- Be2ZnSeTe2 (space group No. 4), (001) facet, from the bulk band edges: ML-r2SCAN electron affinity 2.89 eV
- tellurium tetrachloride (TeCl4) (space group No. 13), (100) facet, from the bulk band edges: ML-r²SCAN+rVV10 electron affinity 4.36 eV
- AgAlSe2 (space group P63/mmc), (10-10) surface, from the bulk band edges: ML-r2SCAN electron affinity 4.54 eV
- ZnNiPdF6 (space group No. 163), (10-12) facet, from the bulk band edges: ML-HSE06 electron affinity 4.75 eV
- K6CoS4 (space group No. 186), (11-20) facet, from the bulk band edges: ML-r²SCAN+rVV10 electron affinity 0.58 eV
- Mg6TeS5 (space group C2/m), (111) surface, from the bulk band edges: ML-HSE06 electron affinity 2.70 eV
- InSbSeS2 (space group No. 166), (10-14) facet, from the bulk band edges: ML-HSE06 electron affinity 4.49 eV
- magnesium thioaluminate (MgAl2S4) (space group No. 82), (100) facet, from the bulk band edges: ML-r²SCAN+rVV10 electron affinity 3.87 eV
- Mg14Al2Bi4H12Pt (space group No. 62), (001) facet, from the bulk band edges: ML-HSE06 electron affinity 3.05 eV
- CaAlGeH (space group No. 156), (10-12) facet, from the bulk band edges: ML-r2SCAN electron affinity 3.18 eV
- Sc3GaO6 (space group No. 206), (110) facet, from the bulk band edges: ML-HSE06 electron affinity 1.71 eV
- SrGa2S4 (space group Cccm), (001) surface, from the bulk band edges: ML-r²SCAN+rVV10 electron affinity 1.42 eV
- Zr2N2Se (space group No. 71), (110) facet, from the bulk band edges: ML-HSE06 electron affinity 3.22 eV
- La3Nd13O24 (space group No. 5), (001) facet, from the bulk band edges: ML-HSE06 (remark: 4f levels left out) electron affinity 0.42 eV
- Sr2MnTa2O8 (space group No. 15), (110) facet, from the bulk band edges: ML-HSE06 electron affinity 0.36 eV
- Ba2Sr(BO3)2 (space group No. 12), (010) facet, from the bulk band edges: ML-HSE06 electron affinity 0.05 eV
- manganese hexafluorotitanate (MnTiF6) (space group No. 225), (100) facet, from the bulk band edges: ML-r²SCAN+U electron affinity 4.84 eV
- ZnAs2N4 (space group No. 148), (10-11) facet, from the bulk band edges: ML-HSE06 electron affinity 3.07 eV
- LiVTeO6 (space group No. 163), (10-12) facet, from the bulk band edges: ML-r2SCAN electron affinity 6.33 eV
- FrKHfO3 (space group No. 63), (001) facet, from the bulk band edges: ML-r2SCAN electron affinity 0.35 eV
- Bi6TeO12 (space group No. 148), (11-20) facet, from the bulk band edges: ML-r2SCAN electron affinity 2.24 eV
- Li2ScSbO4 (space group C2/c), (010) surface, from the bulk band edges: ML-HSE06 electron affinity 1.89 eV
- Hf2ON2 (space group No. 36), (010) facet, from the bulk band edges: ML-HSE06 electron affinity 3.20 eV
- Li3YS3 (space group No. 148), (0001) facet, from the bulk band edges: ML-r²SCAN+rVV10 electron affinity 1.60 eV
- C5H3ClAgNS (space group No. 14), (100) facet, from the bulk band edges: ML-r²SCAN+rVV10 electron affinity 3.13 eV
- K8GeC3O12 (space group C2/c), (110) surface, from the bulk band edges: ML-r2SCAN electron affinity -0.40 eV
- LaYAl2O6 (space group No. 155), (01-12) facet, from the bulk band edges: ML-HSE06 electron affinity 0.50 eV
- NaNdTe2 (space group No. 166), (0001) facet, from the bulk band edges: ML-HSE06 (remark: 4f levels left out) electron affinity 1.91 eV
- HoHSe (space group No. 187), (10-11) facet, from the bulk band edges: ML-r2SCAN (remark: 4f levels left out) electron affinity 2.50 eV
- Mg2TeS (space group No. 122), (110) facet, from the bulk band edges: ML-r²SCAN+rVV10 electron affinity 3.10 eV
- MgPtO3 (space group No. 161), (10-11) facet, from the bulk band edges: ML-HSE06 electron affinity 4.35 eV
- AgAs2 (space group C2/c), (110) surface, from the bulk band edges: ML-HSE06 electron affinity 4.18 eV